Surrogate-model predictions

Formula; Space group; Case; Theory; Remark; Result
HfO2; Pca21; Mo on Hf's site next to interstitial vanadium (V, which isn't a vacancy); estimated hybrid DFT (HSE06); shallow levels aren't counted; (5+/4+) charge transition level above the VBM 2.15 eV
quartz-type GeO2; -; S_O-Y_Ge complex; ML-estimated HSE06; shallow levels aren't counted; 0/-1 ionization level above the VBM 2.94 eV
α-Al2O3; R-3c; complex of carbon substituting for oxygen and interstitial nitrogen; surrogate HSE06; shallow levels aren't counted; 0/-1 level, VBM-referenced 4.58 eV
monoclinic ZrO2; -; nearest-neighbor pair of a Ge atom occupying a Zr site and Cd in place of one Zr atom; ML-predicted HSE06; shallow levels aren't counted; E(+1/0) − E_VBM 0.56 eV
zinc-blende GaAs; F-43m; complex of a Ge_Ga substitution and Te replacing an As atom; ML-HSE06; shallow levels aren't counted; transition level above valence band (+2/0) 1.16 eV
beta-Ga2O3; C2/m; beryllium on the gallium site paired with sodium at a gallium site; ML-predicted HSE06; shallow levels aren't counted; thermodynamic +1/0 level above the valence band 0.77 eV
4H-SiC; -; Mn on C's site next to S on Si's site; surrogate HSE06; shallow levels aren't counted; transition level above valence band (0/-1) 2.66 eV
wurtzite GaN; P63mc; Ba_Ga substitution next to a Ge_Ga substitution; ML-estimated HSE06; shallow levels aren't counted; +1/0 level, VBM-referenced 0.71 eV
bixbyite In2O3; -; Be occupying one In site with the Ga-on-In substitution as its nearest neighbour; estimated HSE06; shallow levels aren't counted; 0/-1 charge-state transition energy above the VBM 1.27 eV
hexagonal BN; -; P-on-B substitution directly beside one Ca atom in place of a host B atom; ML-HSE06; shallow levels aren't counted; transition level above valence band (+1/-1) 3.85 eV
rhombohedral LaAlO3; R-3c; W-on-La substitution and substitutional Mg on the Al site on neighbouring sites; surrogate HSE06; shallow levels aren't counted; thermodynamic -2/-3 level above the valence band 5.14 eV
cubic GaP; -; nearest-neighbor pair of a zinc atom occupying a gallium site and zinc at a gallium site; ML-predicted HSE06; shallow levels aren't counted; -1/-2 charge-state transition energy above the VBM 0.33 eV
diamond cubic Si; -; extra, interstitial Mn atom next to a Na_i interstitial; estimated HSE06; shallow levels aren't counted; ε(+2/+1) referenced to the valence band edge 0.65 eV
diamond; -; O_C-F_i pair; ML-HSE06; shallow levels aren't counted; +1/0 ionization level above the VBM 1.85 eV
rock-salt MgO; -; substitutional Ag on the Mg site adjacent to one F atom in place of a host O atom; estimated HSE06; shallow levels aren't counted; transition level for +1/0 relative to the VBM 1.79 eV
bulk 2H-WSe2; -; one Sc atom in place of a host W atom next to the Sc-on-W substitution; estimated HSE06; shallow levels aren't counted; transition level above valence band (+1/0) 0.08 eV
wurtzite AlN; -; Ca on Al's site next to interstitial C; surrogate HSE06; shallow levels aren't counted; thermodynamic charge transition level (-2/-3) from the valence band 4.47 eV
zinc-blende SiGe; -; C_Si-Na_i complex, an ordered alloy; surrogate HSE06; shallow levels aren't counted; +1/-1 level relative to the VBM 1.05 eV
hafnon, HfSiO4; -; Ga_Si substitutional defect in the first coordination shell of an extra C atom between lattice sites; ML-predicted HSE06; shallow levels aren't counted; energy of the -2/-3 transition above the valence band top 5.2 eV
β-Si3N4; -; Ag at a Si site paired with an O_i interstitial; ML-predicted HSE06; shallow levels aren't counted; (0/-1) level measured from the valence band maximum 1.06 eV
Hf0.5Zr0.5O2 in hafnia's polar orthorhombic form, with Hf and Zr in alternate (001) planes; -; single Mn atom replacing Zr adjacent to Ba occupying one Hf site; surrogate HSE06; shallow levels aren't counted; position of the +1/0 level above the VBM 1.01 eV
diamond-cubic Ge; -; Cr interstitial next to an extra, interstitial H atom; ML-estimated HSE06; shallow levels aren't counted; +1/0 level, VBM-referenced 0.43 eV
wurtzite ZnO; P63mc; As at an O site beside an Ag atom occupying a Zn site; ML-predicted HSE06; shallow levels aren't counted; E(0/-1) − E_VBM 1.79 eV
bixbyite Y2O3; -; C on O's site next to Cd on Y's site; surrogate HSE06; shallow levels aren't counted; ε(-2/-3) − E_V 4.3 eV